| Formula | Symmetry | Case | Functional | Isochoric heat capacity [MJ/(m³ K)] |
|---|---|---|---|---|
| orthorhombic Ca6Mn2CdCoO11 | Pbcm | at T = 300 K | ML-r²SCAN+U | 2.74 |
| ErO(SeH) | P4/nmm | at 300 K | ML-r²SCAN+U | 2.07 |
| tetragonal Ga4Te3Se3 | P4/mmm | at T = 300 K | ML-r²SCAN+rVV10 | 1.40 |
| orthorhombic CaGe6N8 | Imm2 | at T = 300 K | ML-r²SCAN | 2.17 |
| cubic BaCa4Se5 | P-43m | at T = 300 K | ML-r²SCAN+rVV10 | 1.25 |
| monoclinic Ba2GeSe4 | P21/m | at T = 300 K | ML-r²SCAN+rVV10 | 1.29 |
| Ag3SbS3 | R3c | at 300 K | ML-r²SCAN | 1.70 |
| orthorhombic Rb4Na6Ti5O15 | Pbam | at T = 300 K | ML-r²SCAN | 2.26 |
| TbMgPO | R-3m | at 300 K | ML-r²SCAN | 2.01 |
| orthorhombic Sr5Se4S | Immm | at T = 300 K | ML-r²SCAN+rVV10 | 1.35 |
| monoclinic Li3V2(PO4)3 | P21/c | at T = 300 K | ML-r²SCAN+U | 2.54 |
| monoclinic AgInSiTe4 | C2 | at T = 300 K | ML-r²SCAN+rVV10 | 1.22 |
| hexagonal Ag3ScO3 | P63/mmc | at T = 300 K | ML-r²SCAN | 2.54 |
| tetragonal Na2MgF4 | I4/mmm | at T = 300 K | ML-r²SCAN+rVV10 | 2.91 |
| monoclinic CaMg3SbSeN | Pc | at T = 300 K | ML-r²SCAN+rVV10 | 1.80 |
| orthorhombic K2Co3S4 | Ibam | at T = 300 K | ML-r²SCAN | 1.80 |
| monoclinic Au2CdP2S6 | C2/c | at T = 300 K | ML-r²SCAN+rVV10 | 1.61 |
| ScAl7O12 | R-3 | at 300 K | ML-r²SCAN | 3.05 |
| ZrAsN3 | C2/c | at 300 K | ML-r²SCAN | 2.30 |
| trigonal NiAlAuF6 | P312 | at T = 300 K | ML-r²SCAN+U | 2.54 |
| cubic lutetium oxyhydride | F-43m | at T = 300 K | ML-r²SCAN | 2.31 |
| LaSrPO | Pmn21 | at 300 K | ML-r²SCAN | 1.45 |
| Hf2Si3Ni10O20 | R-3m | at 300 K | ML-r²SCAN | 3.01 |
| FeCP3O11 | R-3c | at 300 K | ML-r²SCAN+U | 1.97 |
| tetragonal LiSrWF8 | I-4 | at T = 300 K | ML-r²SCAN+U | 2.53 |
| tetragonal MgZn4Se5 | I-4 | at T = 300 K | ML-r²SCAN+rVV10 | 1.68 |
| Ba4SbNTe | Cmcm | at 300 K | ML-r²SCAN+rVV10 | 1.09 |
| orthorhombic Cs2CuVSe4 | Fddd | at T = 300 K | ML-r²SCAN+rVV10 | 1.26 |
| orthorhombic Ac2CO4 | Pnma | at T = 300 K | ML-r²SCAN+U | 2.00 |
| Y2GaAlO6 | C2/m | at 300 K | ML-r²SCAN | 2.92 |
| triclinic SrCeV2O8 | P-1 | at T = 300 K | ML-r²SCAN+U | 2.23 |
| Ba2ScFeTe5 | Pnma | at 300 K | ML-r²SCAN+rVV10 | 1.20 |